LaCa/a-HfO2 by ML-r²SCAN (remark: a learned potential made the glass) → unrelaxed Wad 2.94 J m-2
Ta3Ti/a-HfO2, with 4.5 O/nm² at the interface by ML-r²SCAN (remark: a learned potential made the glass) → unrelaxed Wad 3.43 J m-2
Cr3Tl/a-ZrO2 by ML-r²SCAN (remark: a learned potential made the glass) → unrelaxed Wad 0.89 J m-2
WSi/a-HfO2 by ML-r²SCAN (remark: a learned potential made the glass) → unrelaxed Wad 1.60 J m-2